Machine-learning estimates, not calculations

surrogate HSE06 hybrid DFT gives B on Zn's site next to Ga on O's site in wurtzite ZnO (P63mc) a binding energy (positive means attraction) for B_Zn^+1 + Ga_O^-1 -> (B_Zn–Ga_O)^0 of 1.74 eV.
surrogate HSE06 hybrid DFT gives a lithium–selenium defect pair (Li_i–Se_O) in anatase O2Ti (I41/amd) a binding energy (positive means attraction) for Se_O^0 + Li_i^+1 -> (Se_O–Li_i)^+1 of 0.02 eV.
ML-estimated HSE06 hybrid DFT gives B on C's site next to Be on Si's site in 3C-SiC (F-43m) a binding energy (positive means attraction) for B_C^0 + Be_Si^0 -> (B_C–Be_Si)^0 of 1.7 eV.
ML-predicted HSE06 hybrid DFT gives a strontium–boron defect pair (Sr_Si–B_Si) in β-N4Si3 a binding energy (positive means attraction) for B_Si^-1 + Sr_Si^0 -> (B_Si–Sr_Si)^-1 of 1.27 eV.
ML-estimated HSE06 hybrid DFT predicts that Ba on B's site next to interstitial K in cubic BAs (F-43m) has a binding energy (positive means attraction) for neutral defects of 1.77 eV.
ML-estimated HSE06 hybrid DFT predicts that a zirconium–indium defect pair (Zr_Hf–In_Hf) in polar orthorhombic HfO2 (Pca21) has a binding energy (positive means attraction) for Fermi level at the host's own trapped hole's level of 0 eV.
estimated HSE06 hybrid DFT predicts that a nitrogen–boron defect pair (N_i–B_Si) in diamond cubic Si (Fd-3m) has a binding energy (positive means attraction) for B_Si^-1 + N_i^+1 -> (B_Si–N_i)^0 of 1.24 eV.
surrogate HSE06 hybrid DFT gives a magnesium–indium defect pair (Mg_Zr–In_Zr) in baddeleyite (O2Zr) a binding energy (positive means attraction) for In_Zr^-1 + Mg_Zr^-2 -> (In_Zr–Mg_Zr)^-3 of -0.26 eV.
surrogate HSE06 hybrid DFT predicts that a beryllium–beryllium defect pair (Be_i–Be_i) in wurtzite GaN (P63mc) has a binding energy (positive means attraction) for Be_i^+2 + Be_i^+2 + 2 e⁻ -> (Be_i–Be_i)^+2 of -0.2 eV.
ML-predicted HSE06 hybrid DFT gives Be on Ga's site next to Mo on Ga's site in beta-Ga2O3 (C2/m) a binding energy (positive means attraction) for Be_Ga^-1 + Mo_Ga^0 -> (Be_Ga–Mo_Ga)^-1 of 0.09 eV.
ML-predicted HSE06 hybrid DFT gives a palladium–aluminum defect pair (Pd_C–Al_C) in cubic diamond (C) a binding energy (positive means attraction) for Al_C^-1 + Pd_C^0 -> (Al_C–Pd_C)^-1 of 1.01 eV.
ML-estimated HSE06 hybrid DFT predicts that a sodium–hafnium defect pair (Na_Mg–Hf_Mg) in MgO (Fm-3m) has a binding energy (positive means attraction) for Hf_Mg^+1 + Na_Mg^-1 -> (Hf_Mg–Na_Mg)^0 of 0.52 eV.
surrogate HSE06 hybrid DFT predicts that a rhenium–manganese defect pair (Re_Al–Mn_Al) in wurtzite AlN has a binding energy (positive means attraction) for neutral defects of 2.01 eV.
surrogate HSE06 hybrid DFT predicts that a selenium–indium defect pair (Se_S–In_Mo) in molybdenite (MoS2) (P63/mmc) has a binding energy (positive means attraction) for In_Mo^-1 + Se_S^0 -> (In_Mo–Se_S)^-1 of -0.03 eV.
estimated HSE06 hybrid DFT predicts that Li on Zn's site next to Zr on Zn's site in InGaZnO4 (P2/m) (an ordered alloy) has a binding energy (positive means attraction) for Li_Zn^-1 + Zr_Zn^+2 -> (Li_Zn–Zr_Zn)^+1 of 0.9 eV.
estimated HSE06 hybrid DFT gives As on O's site next to Sb on In's site in bixbyite In2O3 (Ia-3) a binding energy (positive means attraction) for As_O^+5 + Sb_In^+2 -> (As_O–Sb_In)^+7 of -2.57 eV.
ML-estimated HSE06 hybrid DFT predicts that a fluorine–zinc defect pair (F_i–Zn_Al) in α-Al2O3 has a binding energy (positive means attraction) for Zn_Al^-1 + F_i^-1 -> (Zn_Al–F_i)^-2 of -0.23 eV.
estimated HSE06 hybrid DFT predicts that P on Hf's site next to interstitial O in HfZrO4 (Pc) (an ordered alloy) has a binding energy (positive means attraction) for P_Hf^+1 + O_i^-2 -> (P_Hf–O_i)^-1 of 1.19 eV.
surrogate HSE06 hybrid DFT predicts that a vacancy–carbon defect pair (V_Si–C_O) in low quartz (O2Si) has a binding energy (positive means attraction) for neutral defects of 6.77 eV.
ML-estimated HSE06 hybrid DFT gives a carbon–arsenic defect pair (C_i–As_Ge) in diamond-cubic Ge a binding energy (positive means attraction) for Fermi level at the valence band maximum of 0.17 eV.
ML-predicted HSE06 hybrid DFT gives a nickel–copper defect pair (Ni_i–Cu_i) in α-quartz GeO2 a binding energy (positive means attraction) for Fermi level at the host's own trapped hole's level of -2.34 eV.
ML-estimated HSE06 hybrid DFT gives a chlorine–yttrium defect pair (Cl_i–Y_Ga) in ZB AsGa a binding energy (positive means attraction) for neutral defects of 0.35 eV.
ML-predicted HSE06 hybrid DFT predicts that a titanium–carbon defect pair (Ti_Y–C_O) in cubic O3Y2 (Ia-3) has a binding energy (positive means attraction) for C_O^+6 + Ti_Y^+1 -> (C_O–Ti_Y)^+7 of -0.33 eV.
ML-predicted HSE06 hybrid DFT gives a phosphorus–copper defect pair (P_Al–Cu_La) in rhombohedral perovskite AlLaO3 a binding energy (positive means attraction) for neutral defects of 7.17 eV.
ML-HSE06 hybrid DFT predicts that Fe on B's site next to interstitial Na in h-BN (P63/mmc) has a binding energy (positive means attraction) for Fe_B^-1 + Na_i^0 -> (Fe_B–Na_i)^-1 of 1.75 eV.
surrogate HSE06 hybrid DFT gives an iron–vacancy defect pair (Fe_i–V_S) in 2H-S2W a binding energy (positive means attraction) for V_S^-1 + Fe_i^0 -> (V_S–Fe_i)^-1 of 1.55 eV.
ML-estimated HSE06 hybrid DFT predicts that Au on Ge's site next to N on Si's site in zinc-blende SiGe (F-43m) (an ordered alloy) has a binding energy (positive means attraction) for Au_Ge^0 + N_Si^0 -> (Au_Ge–N_Si)^0 of 1.37 eV.